tetragonal PdHfSc in #129 by ML-r²SCAN → imaginary part of the interband dielectric function at 0.5 eV 45
LaPdCuZn in R3m by ML-r²SCAN → imaginary part of the interband dielectric function at 0.5 eV 73
MnPd12In3 in P4/mmm by ML-r²SCAN → imaginary part of the interband dielectric function at 0.5 eV 88
triclinic Ga$_2$In$_3$Ag$_2$ in #2 by ML-r²SCAN → imaginary part of the interband dielectric function at 0.5 eV 123
tetragonal Zn$_3$RhLa$_4$ in #123 by ML-r²SCAN → imaginary part of the interband dielectric function at 0.5 eV 67
tetragonal Pt$_9$AgSc$_2$ in #123 by ML-r²SCAN → imaginary part of the interband dielectric function at 0.5 eV 65
orthorhombic Al$_{16}$Pt$_9$Ca$_2$ in #71 by ML-r²SCAN → imaginary part of the interband dielectric function at 0.5 eV 82
tetragonal Rh$_3$MgBa$_2$Si$_4$ in #115 by ML-r²SCAN → imaginary part of the interband dielectric function at 0.5 eV 74
monoclinic CuPd$_4$La in #12 by ML-r²SCAN → imaginary part of the interband dielectric function at 0.5 eV 44
B4Co4Tm in P4_2/nmc by ML-r²SCAN → imaginary part of the interband dielectric function at 0.5 eV 43
Sc3Rh2Si4 in C2/m by ML-r²SCAN → imaginary part of the interband dielectric function at 0.5 eV 54
orthorhombic PdNi$_3$Cr$_3$ in #44 by ML-r²SCAN → imaginary part of the interband dielectric function at 0.5 eV 89
orthorhombic Rh$_2$Ac$_3$Sb$_3$ in #63 by ML-r²SCAN → imaginary part of the interband dielectric function at 0.5 eV 23
tetragonal ordered Sc$_2$Hg$_{0.5}$Zn$_{2.5}$ in #123 by ML-r²SCAN → imaginary part of the interband dielectric function at 0.5 eV 40
orthorhombic Sc$_4$Au$_3$ in #71 by ML-r²SCAN → imaginary part of the interband dielectric function at 0.5 eV 62
tetragonal Al$_5$Mn$_4$ in #139 by ML-r²SCAN → imaginary part of the interband dielectric function at 0.5 eV 61
AgAu2Y2 in P4/mbm by ML-r²SCAN → imaginary part of the interband dielectric function at 0.5 eV 77
orthorhombic Mn$_3$Y$_2$Ca$_5$Ge$_{15}$ in #63 by ML-r²SCAN → imaginary part of the interband dielectric function at 0.5 eV 53
tetragonal BaTe$_8$P$_4$Pt$_6$Rh$_6$ in #127 by ML-r²SCAN → imaginary part of the interband dielectric function at 0.5 eV 33
Ag6IrZn2 in P-62m by ML-r²SCAN → imaginary part of the interband dielectric function at 0.5 eV 84
monoclinic Ti$_3$Si$_3$TeSe$_2$ in #5 by ML-r²SCAN → imaginary part of the interband dielectric function at 0.5 eV 29
monoclinic Ag$_4$Pt$_5$Sc$_2$ in #5 by ML-r²SCAN → imaginary part of the interband dielectric function at 0.5 eV 60
tetragonal SnNi$_2$Re$_2$Ga$_2$Nb in #119 by ML-r²SCAN → imaginary part of the interband dielectric function at 0.5 eV 34
orthorhombic Rh$_3$AuSr$_2$ in #69 by ML-r²SCAN → imaginary part of the interband dielectric function at 0.5 eV 40